Estimates, from a fitted model

# ML-estimated effective mass of electrons [m_e]; ML-estimated optical dielectric constant
Hg(LuSe2)2 | 0.14 7.2
Y2ZnGeN4 | 0.34 5.7
SiSe (#140) | 0.40 7.7
CdAs1.96P0.04 | 0.23 11.3
SiBr3Cl | 0.59 3.01
Pt0.6Pd0.4Se2 | 0.29 18.7
KBi | 0.27 10.1
CaNdGaO4 | 0.51 3.85